Estimates, from a fitted model

# ML-estimated highest phonon frequency [cm-1]; ML-estimated bulk modulus [GPa]; ML-estimated melting point [kelvins]; ML-estimated hardness [HV]
Na2Fe3O8, 710 74 1149 436
MoH2N2, 2899 90 1065 715
Ba₃Sr₀.₀₃Ca₀.₉₇Nb₂O₉, 814 124 2203 838
YCuC2, 1311 127 1753 908
V₀.₁Ti₀.₉S₂, 390 46.9 1380 182
Y4O (Pm-3m), 303 66 1907 232
Zr₈Si₅O₃, 478 168 2212 1058
CsAsOF₄, 904 16.6 616 148
EuSrO3, 572 110 2113 650
Na₉Ga₃P₈O₂₉, 1210 44.9 1107 378
Ca₂BiFeO₅, 702 91 1594 486
Mn₃CoO₄, 437 148 1848 562
Sr0.05Ca0.95Fe2O4, 668 168 1764 759
Fe3BiRh4W3S18, 447 56 1220 368
Ni₂InAsO₆ (R3, #146), 762 175 1763 822
ReCu₂HO₅, 1924 40.7 806 328